Estimated by a model fitted to DFT

* alpha-quartz SiO2, single Na atom replacing Si and Y occupying one Si site side by side: surrogate HSE06 binding energy (positive if they attract) (Na_Si(-1) + Y_Si(-1) → Na_Si–Y_Si(-2)) 1.19 eV
* bulk 2H-MoS2, F_S-I_S pair: surrogate HSE06 binding energy (positive if they attract) (F_S(+1) + I_S(+1) → F_S–I_S(+2)) -0.19 eV